# Values estimated by a neural network for real and hypothetical materials (not first-principles results)

When monoclinic K3Ag3Nb2S8 (C2, #5) is calculated with ML-r²SCAN+rVV10 and r²SCAN, the magnitude of the hydrostatic piezoelectric coefficient dh is 0.7 pC/N.
When Sb8Te6Mo2W5 (C2) is calculated with ML-r²SCAN+rVV10 and r²SCAN, the magnitude of the hydrostatic piezoelectric coefficient dh is 0.3 pC/N.
When tetragonal Na4ZrS4 (P-42_1c, #114) is calculated with ML-r2SCAN meta-GGA, the magnitude of the hydrostatic piezoelectric coefficient dh is 0.1 pC/N.
We ran ML-r²SCAN and HSE06 on tetragonal RuMn2S4 (I-42m, #121) and found that its magnitude of the hydrostatic piezoelectric coefficient dh is 0.1 pC/N.
When orthorhombic SrB4O7 (Pmn2_1, #31) is calculated with ML-r²SCAN and HSE06, the magnitude of the hydrostatic piezoelectric coefficient dh is 2.0 pC/N.
When rhombohedral Sr3Y4O9 (R32, #155) is calculated with ML-r2SCAN meta-GGA, the magnitude of the hydrostatic piezoelectric coefficient dh is 0.2 pC/N.
When tetragonal K4SnS4 (P-42_1c, #114) is calculated with ML-r2SCAN meta-GGA, the magnitude of the hydrostatic piezoelectric coefficient dh is 0.2 pC/N.
We ran ML-r2SCAN meta-GGA on Sn3Sb4O12 (I-43d) and found that its magnitude of the hydrostatic piezoelectric coefficient dh is 0.0 pC/N.
When Ag2BaSnTe4 (I-42m) is calculated with ML-r²SCAN+rVV10 and r²SCAN, the magnitude of the hydrostatic piezoelectric coefficient dh is 0.0 pC/N.
We ran ML-r2SCAN meta-GGA on monoclinic CdSc2Cl8 (C2, #5) and found that its magnitude of the hydrostatic piezoelectric coefficient dh is 1.4 pC/N.
We ran ML-r²SCAN+rVV10 and r²SCAN on trigonal ordered Al1.5In0.5Se1.25S3.75 (P3m1, #156) and found that its magnitude of the hydrostatic piezoelectric coefficient dh is 3.1 pC/N.
We ran ML-r2SCAN meta-GGA on orthorhombic CuGa2O4 (Cmc2_1, #36) and found that its magnitude of the hydrostatic piezoelectric coefficient dh is 1.1 pC/N.
We ran ML-r²SCAN+rVV10 and r²SCAN on monoclinic Zn3SSe2 (Cc, #9) and found that its magnitude of the hydrostatic piezoelectric coefficient dh is 0.2 pC/N.
We ran ML-r2SCAN meta-GGA on tetragonal Lu2ZrO5 (I-4m2, #119) and found that its magnitude of the hydrostatic piezoelectric coefficient dh is 0.0 pC/N.
When orthorhombic BaGa2O3S (Imm2, #44) is calculated with ML-r2SCAN meta-GGA, the magnitude of the hydrostatic piezoelectric coefficient dh is 0.8 pC/N.
When monoclinic ordered AgTe0.5Se0.5S (Cc, #9) is calculated with ML-r2SCAN meta-GGA, the magnitude of the hydrostatic piezoelectric coefficient dh is 40.2 pC/N.
We ran ML-r²SCAN+rVV10 and r²SCAN on hexagonal Cs6Zr2HgSe5S3 (P6_3mc, #186) and found that its magnitude of the hydrostatic piezoelectric coefficient dh is 2.0 pC/N.
When Ba2FeScO6 (P63mc) is calculated with ML-r²SCAN+U and HSE06, the magnitude of the hydrostatic piezoelectric coefficient dh is 3.5 pC/N.
When Gd4Ti3O12 (P1) is calculated with ML-r²SCAN and HSE06, the magnitude of the hydrostatic piezoelectric coefficient dh is 13.3 pC/N.
We ran ML-r2SCAN meta-GGA on tetragonal Ag4ZrSe4 (I-42m, #121) and found that its magnitude of the hydrostatic piezoelectric coefficient dh is 0.0 pC/N.
We ran ML-r2SCAN meta-GGA on Zn13InAsS13 (R3) and found that its magnitude of the hydrostatic piezoelectric coefficient dh is 0.2 pC/N.
We ran ML-r2SCAN meta-GGA on monoclinic Ba2WO5 (C2, #5) and found that its magnitude of the hydrostatic piezoelectric coefficient dh is 12.4 pC/N.
We ran ML-r2SCAN meta-GGA on monoclinic Ca2LaNbO6 (Pc, #7) and found that its magnitude of the hydrostatic piezoelectric coefficient dh is 1.5 pC/N.
We ran ML-r²SCAN+rVV10 and r²SCAN on orthorhombic BaZnSnSe4 (Ama2, #40) and found that its magnitude of the hydrostatic piezoelectric coefficient dh is 0.7 pC/N.
We ran ML-r2SCAN meta-GGA on orthorhombic Ca2MoO5 (Pna2_1, #33) and found that its magnitude of the hydrostatic piezoelectric coefficient dh is 9.2 pC/N.
We ran ML-r²SCAN+rVV10 and r²SCAN on orthorhombic YInSe3 (Cmc2_1, #36) and found that its magnitude of the hydrostatic piezoelectric coefficient dh is 2.1 pC/N.
We ran ML-r²SCAN+rVV10 and r²SCAN on HgSc2Se4 (I-4) and found that its magnitude of the hydrostatic piezoelectric coefficient dh is 0.0 pC/N.
When Zn3TeSe2 (Cc) is calculated with ML-r²SCAN+rVV10 and r²SCAN, the magnitude of the hydrostatic piezoelectric coefficient dh is 0.2 pC/N.
When rhombohedral CaBe6Te4S3 (R3m, #160) is calculated with ML-r²SCAN+rVV10 and r²SCAN, the magnitude of the hydrostatic piezoelectric coefficient dh is 1.1 pC/N.
When cubic Ra4Al6Se12S (I-43m, #217) is calculated with ML-r2SCAN meta-GGA, the magnitude of the hydrostatic piezoelectric coefficient dh is 0.1 pC/N.
We ran ML-r²SCAN+rVV10 and r²SCAN on tetragonal BeCdSn2As4 (I-4, #82) and found that its magnitude of the hydrostatic piezoelectric coefficient dh is 0.0 pC/N.
We ran ML-r2SCAN meta-GGA on AgInP2O7 (P21) and found that its magnitude of the hydrostatic piezoelectric coefficient dh is 1.0 pC/N.